Machine-learning estimates, not calculations

| Compound | Theory | Work per unit area to separate the interface into two free surfaces [J m-2] |
|---|---|---|
| α2-Ti3Al (20-21)/cubic LaB6 (111) | surrogate r2SCAN+rVV10 | 3.32 |